Neural-network predictions for real and hypothetical materials (not calculations).

ML-r2SCAN with HSE06's shift run on amorphous Ge35In19Sn4Sb42 (remark: a learned potential made the glass; this method failed a lab check) finished: estimated E_Tauc = 0.27 eV
ML-r2SCAN with HSE06's shift run on amorphous Si43Mg30Sr27 oxide (remark: a learned potential made the glass; this method failed a lab check) finished: estimated E_Tauc = 5.79 eV
ML-r2SCAN with HSE06's shift run on melt-quenched amorphous Te0.55S0.31P0.14 (remark: a learned potential made the glass; this method failed a lab check) finished: estimated E_Tauc = 0.70 eV
ML-r2SCAN with HSE06's shift run on melt-quenched amorphous Te0.42Ge0.33Se0.25 (remark: a learned potential made the glass; this method failed a lab check) finished: estimated E_Tauc = 0.74 eV
ML-r2SCAN with HSE06's shift run on amorphous Ti61Sb39 oxide (remark: a learned potential made the glass; this method failed a lab check) finished: estimated E_Tauc = 3.90 eV
ML-r2SCAN with HSE06's shift run on melt-quenched amorphous silicon boron aluminum oxynitride (Si0.66B0.18Al0.16O0.785N0.696) (remark: a learned potential made the glass; this method failed a lab check) finished: estimated E_Tauc = 5.19 eV
ML-r2SCAN with HSE06's shift run on amorphous Zn58Ta19Sr16In7 oxide (remark: a learned potential made the glass; this method failed a lab check) finished: estimated E_Tauc = 3.55 eV
ML-r2SCAN with HSE06's shift run on amorphous Ge15S60Te25 (remark: a learned potential made the glass; this method failed a lab check) finished: estimated E_Tauc = 1.27 eV